Surrogate-model predictions

α-quartz SiO$_2$, Si vacancy paired with the F interstitial by ML-estimated HSE06 -> association energy for ($\mathrm{V_{Si}}$–$\mathrm{F_{i}}$)$^{5-}$ from $\mathrm{V_{Si}}^{4-}$ + $\mathrm{F_{i}}^{1-}$ (energy released on pairing) -1.56 eV